# Surrogate-model predictions for materials that may not exist (not simulated directly)

| Compound | Space group | System | Functional | Work function [eV] |
|---|---|---|---|---|
| ZrPd6In | Fm-3m | (110) surface | ML-DFT-r2SCAN | 4.26 |
| Sc2TiNbAl2Tc2 | P4/mmm | (111) surface | ML-DFT-r2SCAN | 3.83 |
| cubic InNi3(111) | Pm-3m | - | ML-DFT-r2SCAN | 4.58 |
| tetragonal GeHfS(001) | P4/nmm | - | ML-DFT-r2SCAN | 4.60 |
| rhombohedral Co2Fe2Ga(01-18) | R-3m | - | ML-DFT-r2SCAN | 4.71 |
| Ca5Ge3Pt2Rh10 | P4/mcc | (100) surface | ML-DFT-r2SCAN | 3.69 |
| tetragonal LiMg4Mn2Si(321) | I4/mcm | - | ML-DFT-r2SCAN | 3.52 |
| tetragonal Ga6IrPt5Rh9Ti(103) | P4/mmm | - | ML-DFT-r2SCAN | 4.80 |
| NiPtTe4 | P2/m | (101) surface | ML-DFT-PBEsol | 4.83 |
| tetragonal C4CeTh3(001) | P4/mmm | - | ML-DFT-r2SCAN | 2.49 |
| orthorhombic AuBaLaSi3(111) | Fmmm | - | ML-DFT-r2SCAN | 3.08 |
| tetragonal GaGe2Ni9(100) | I4mm | - | ML-DFT-r2SCAN | 4.71 |
| ZrTi6FeMoIr3 | I-4m2 | (112) surface | ML-DFT-r2SCAN | 3.71 |
| hexagonal N2Y3Zn(11-21) | P-62m | - | ML-DFT-r2SCAN | 2.70 |
| monoclinic Au5CuSe3(011) | P21/m | - | ML-r2SCAN+rVV10 | 5.29 |
| tetragonal Al6Er(212) | P4/nbm | - | ML-DFT-r2SCAN | 4.12 |
| orthorhombic Au3Ca2P(100) | Pmm2 | - | ML-DFT-PBEsol | 3.32 |
| Yb2GaAsO6 | C2/m | (100) surface | ML-DFT-r2SCAN | 3.98 |
| Zr2NbBi | P42/mmc | (111) surface | ML-DFT-r2SCAN | 3.60 |
| hexagonal GaIr3Pr2(0001) | P63/mmc | - | ML-DFT-r2SCAN | 2.70 |
| Pd2Ni | Immm | (123) surface | ML-r2SCAN+rVV10 | 5.01 |
| monoclinic AsPt2Si(100) | P21/m | - | ML-DFT-r2SCAN | 4.94 |
| cubic CaMg2(110) | Fd-3m | - | ML-DFT-r2SCAN | 3.38 |
| orthorhombic CaS6Sc4(010) | Cmcm | - | ML-RPBE | 3.30 |